Machine-learning estimates, not calculations

[surrogate HSE] InP, Ge substitutional on In next to antisite P on the In sublattice (remark: shallow levels aren't counted): triple donor level (3+/2+) above Ev = 0.65 eV
[ML-HSE] zinc-blende ZnS (F-43m), In on Zn's site next to interstitial vanadium (V, which isn't a vacancy) (remark: shallow levels aren't counted): triple donor level (3+/2+) above Ev = 0.87 eV
[ML-r²SCAN] Al2O3 (C2/m), diffusion of Al-site Ba via Al vacancies, θ-phase, net charge -4: migration barrier = 3.03 eV
[estimated HSE] GaN, Sc substitutional on Ga next to a Fe interstitial defect (remark: shallow levels aren't counted): donor level (1+/0) below Ec = 0.61 eV
[ML-HSE] wurtzite AlN (P63mc), P on N's site next to P on N's site: binding energy of the complex (neutral defects, positive means attraction) = -0.02 eV
[estimated HSE] rutile TiO2 (P42/mnm), antisite Ti on the O sublattice next to an O monovacancy: binding energy of the complex (Ti(O)^{••••} + V(O)^{••} ⇌ (Ti(O)–V(O))^{••••••}, positive means attraction) = 0.34 eV
[ML-HSE] polar orthorhombic HfO2 (Pca21), W substitutional on Hf next to a Be interstitial defect (remark: shallow levels aren't counted): transition level (2+/0) above Ev = 4.22 eV
[surrogate HSE] ZrHfO4 (Pc), C substitutional on O next to a Li interstitial defect, an ordered alloy: binding energy of the complex (C(O)′′ + Li(i)′ ⇌ (C(O)–Li(i))′′′, positive means attraction) = 0.14 eV
[ML-predicted r²SCAN] SiC (F-43m), diffusion of Si-site Au via Si vacancies, 3C, singly positive: migration barrier = 4.25 eV
[surrogate HSE] α-quartz GeO2, N substitutional on O next to a S substitutional on O (remark: shallow levels aren't counted): triple donor level (3+/2+) above Ev = 0.74 eV
[surrogate HSE] diamond cubic Si (Fd-3m), interstitial Co next to interstitial N (remark: shallow levels aren't counted): donor level (1+/0) above Ev = 0.19 eV
[ML-estimated HSE] monoclinic ZrO2, Ba substitutional on Zr next to an In substitutional on Zr: binding energy of the complex (Ba(Zr)^{•} + In(Zr)′ ⇌ (Ba(Zr)–In(Zr))^{×}, positive means attraction) = 0.96 eV
[estimated HSE] alpha-quartz SiO2, Br substitutional on O next to a C substitutional on Si (remark: shallow levels aren't counted): transition level (1+/1-) above Ev = 5.44 eV
[surrogate HSE] monoclinic Ga2O3, Ta substitutional on Ga next to a K interstitial defect: binding energy of the complex (Ta(Ga)^{×} + K(i)^{•} ⇌ (Ta(Ga)–K(i))^{•}, positive means attraction) = 0.12 eV
[surrogate r²SCAN] MgO, diffusion of Mg-site La via Mg vacancies, singly negative: migration barrier = 3.1 eV
[ML-HSE] zinc blende SiGe, H substitutional on Si next to an Y substitutional on Si, an ordered alloy: binding energy of the complex (H(Si)′ + Y(Si)′ ⇌ (H(Si)–Y(Si))′′, positive means attraction) = 0.96 eV
[estimated HSE] 2H-WSe2, Mg substitutional on W next to a Mn substitutional on W: binding energy of the complex (neutral defects, positive means attraction) = 0.91 eV
[surrogate HSE] GaP, Li substitutional on Ga next to a H interstitial defect (remark: shallow levels aren't counted): acceptor level (0/1-) above Ev = 0.15 eV
[ML-predicted r²SCAN] SnO2 (P42/mnm), diffusion of Sn-site Cd via Sn vacancies, rutile, net charge -6: migration barrier = 2.07 eV
[ML-HSE] 2H-WS2, B substitutional on W next to a Ga substitutional on W (remark: shallow levels aren't counted): triple acceptor level (2-/3-) above Ev = 1.03 eV
[ML-predicted r²SCAN] Ge, Cr hopping between interstitial positions, net charge 0: migration barrier = 0.6 eV
[ML-predicted HSE] CuAu-I ordered GaInAs2 (P-4m2), Ti substitutional on In next to a Zn substitutional on In, an ordered alloy: binding energy of the complex (Ti(In)^{•} + Zn(In)′ ⇌ (Ti(In)–Zn(In))^{×}, positive means attraction) = 0.25 eV
[ML-estimated HSE] cubic diamond (C), substitutional Se next to a Ni interstitial defect: binding energy of the complex (Se(C)^{••} + Ni(i)^{×} ⇌ (Se(C)–Ni(i))^{••}, positive means attraction) = 0.13 eV
[surrogate HSE] ZnGaInO4 (P2/m), In monovacancy next to an O interstitial, an ordered alloy: binding energy of the complex (V(In)′ + O(i)^{×} ⇌ (V(In)–O(i))′, positive means attraction) = 2.13 eV